Gd2O3 (gadolinium(III) oxide) (Pmn21, orthorhombic), point defect N_O, in the growth that favours it most by ML-r²SCAN with HSE06 band edges (remark: further charges may be stable) -> E_form (EF at midgap) 1.28 eV
CaAlBO3F2 (P-62c, hexagonal), point defect La_Ca, in the growth that favours it most by ML-r²SCAN with HSE06 band edges (remark: further charges may be stable) -> E_form (EF at midgap) -0.30 eV
Ta2Mg5CaO2N6 (Pm, monoclinic), point defect V_O, in the growth that favours it most by ML-r²SCAN with HSE06 band edges (remark: further charges may be stable) -> E_form (EF at midgap) 0.72 eV
PbCl2-type calcium fluoride, point defect Ti_i, in the growth that favours it most by ML-r²SCAN with HSE06 band edges (remark: further charges may be stable) -> E_form (EF at midgap) 1.89 eV
ZnMgSe2 (P-4m2, tetragonal), point defect Ag_Zn, in the growth that favours it most by ML-r²SCAN+rVV10 with HSE06 band edges (remark: further charges may be stable) -> E_form (EF at midgap) 0.40 eV
AlInAg2O4 (P-3m1, trigonal), point defect V_Al, in the growth that favours it most by ML-r²SCAN with HSE06 band edges (remark: further charges may be stable) -> E_form (EF at midgap) 4.65 eV
Zn4Te3Se (P-43m), interstitial H by an ML model of the study of a defect (r²SCAN+rVV10, against HSE06's band edges) (remark: further charges may be stable) -> defect formation energy at mid-gap under the most favorable growth conditions 2.13 eV
HfTiO4 (hafnium titanate) (I41/a, tetragonal), point defect H_i, in the growth that favours it most by ML-r²SCAN with HSE06 band edges (remark: further charges may be stable) -> E_form (EF at midgap) 0.66 eV
Ga2GeS (I-42d, tetragonal), point defect Ge_S, in the growth that favours it most by ML-r²SCAN with HSE06 band edges (remark: further charges may be stable) -> E_form (EF at midgap) 0.77 eV
BaSiF6 (barium silicofluoride) (Pmma, orthorhombic), point defect Si_i, in the growth that favours it most by ML-r²SCAN with HSE06 band edges (remark: further charges may be stable) -> E_form (EF at midgap) 3.82 eV
GeS2 (I41/acd), interstitial Ge, in the growth that favours it most by ML-r²SCAN+rVV10 with HSE06 band edges (remark: further charges may be stable) -> E_form (EF at midgap) 1.74 eV
AgCd2AlTe4 (I-4), Al vacancy, in the growth that favours it most by ML-r²SCAN with HSE06 band edges (remark: further charges may be stable) -> E_form (EF at midgap) 1.59 eV
Bi12SnO20 (I23), interstitial Mg by an ML model of the study of a defect (r²SCAN, against HSE06's band edges) (remark: further charges may be stable) -> defect formation energy at mid-gap under the most favorable growth conditions 1.55 eV
Be2ZnSn3As6 (P-1), Li on Be's site, in the growth that favours it most by ML-r²SCAN+rVV10 with HSE06 band edges (remark: further charges may be stable) -> E_form (EF at midgap) 0.37 eV
BiSbSe3 (Pnma, orthorhombic), point defect V_Sb, in the growth that favours it most by ML-r²SCAN+rVV10 with HSE06 band edges (remark: further charges may be stable) -> E_form (EF at midgap) 0.96 eV
Ge4TeSe3 (R3m, rhombohedral), point defect B_Ge, in the growth that favours it most by ML-r²SCAN+rVV10 with HSE06 band edges (remark: further charges may be stable) -> E_form (EF at midgap) 1.45 eV
Ge2SeS (Pmc21), I on Se's site, in the growth that favours it most by ML-r²SCAN+rVV10 with HSE06 band edges (remark: further charges may be stable) -> E_form (EF at midgap) 1.67 eV
Ag2CdSiSe2S2 (C2), S on Se's site, in the growth that favours it most by ML-r²SCAN with HSE06 band edges (remark: further charges may be stable) -> E_form (EF at midgap) -0.02 eV
Zr2CeSr3N6 (C2/m, monoclinic), point defect Sn_Zr, in the growth that favours it most by ML-r²SCAN with HSE06 band edges (remark: further charges may be stable) -> E_form (EF at midgap) 1.18 eV
ZnBa2N2 (I4/mmm, tetragonal), point defect Dy_Ba, in the growth that favours it most by ML-r²SCAN with HSE06 band edges (remark: further charges may be stable) -> E_form (EF at midgap) 0.65 eV
AlGa2N3 (Imm2, orthorhombic), point defect Ni_Ga, in the growth that favours it most by ML-r²SCAN with HSE06 band edges (remark: further charges may be stable) -> E_form (EF at midgap) 3.39 eV
Ba2Cs2Te3 (I4/mmm, tetragonal), point defect Ba_Cs, in the growth that favours it most by ML-r²SCAN with HSE06 band edges (remark: further charges may be stable) -> E_form (EF at midgap) -0.26 eV
K8N2Te (P32, trigonal), point defect V_K, in the growth that favours it most by ML-r²SCAN with HSE06 band edges (remark: further charges may be stable) -> E_form (EF at midgap) 0.72 eV
Ge4Se3S (P-1, triclinic), point defect Eu_Ge, in the growth that favours it most by ML-r²SCAN+rVV10 with HSE06 band edges (remark: further charges may be stable) -> E_form (EF at midgap) 0.73 eV
AgP15 (P-1, triclinic), point defect As_P, in the growth that favours it most by ML-r²SCAN+rVV10 with HSE06 band edges (remark: further charges may be stable) -> E_form (EF at midgap) -0.09 eV
BiAgP3H13 (Pmma, orthorhombic), point defect V_Bi, in the growth that favours it most by ML-r²SCAN with HSE06 band edges (remark: further charges may be stable) -> E_form (EF at midgap) 1.98 eV
GeAs2 (germanium diarsenide) (Pbam, orthorhombic), point defect Co_i by an ML model of the study of a defect (r²SCAN+rVV10, against HSE06's band edges) (remark: further charges may be stable) -> defect formation energy at mid-gap under the most favorable growth conditions 2.17 eV
MgTe (magnesium telluride) (P63mc, hexagonal), point defect F_Te, in the growth that favours it most by ML-r²SCAN+rVV10 with HSE06 band edges (remark: further charges may be stable) -> E_form (EF at midgap) 1.58 eV
Cu2SiS3 (Cc, monoclinic), point defect Al_Si, in the growth that favours it most by ML-r²SCAN with HSE06 band edges (remark: further charges may be stable) -> E_form (EF at midgap) -0.10 eV
SbYNiS3 (Cmcm), Sb on Y's site, in the growth that favours it most by ML-r²SCAN+rVV10 with HSE06 band edges (remark: further charges may be stable) -> E_form (EF at midgap) 0.23 eV
SnGe3S4 (P-1, triclinic), point defect Sn_Ge, in the growth that favours it most by ML-r²SCAN with HSE06 band edges (remark: further charges may be stable) -> E_form (EF at midgap) 0.12 eV
GaAsSe (Pnma), interstitial Co by an ML model of the study of a defect (r²SCAN+rVV10, against HSE06's band edges) (remark: further charges may be stable) -> defect formation energy at mid-gap under the most favorable growth conditions 2.09 eV